crystal & space group & functional & plasma frequency [eV] \\
\hline
VCoCs14 intermetallic & P63/mmc, hexagonal & ML-DFT-r2SCAN & 1.6 \\
Zr6FeGa2 intermetallic & P-62m, hexagonal & ML-DFT-r2SCAN & 3.0 \\
strontium platinum silicide Sr2PtSi3 & Fmmm, orthorhombic & ML-DFT-r2SCAN & 3.1 \\
SrLaZn intermetallic & I4mm, tetragonal & ML-DFT-r2SCAN & 2.9 \\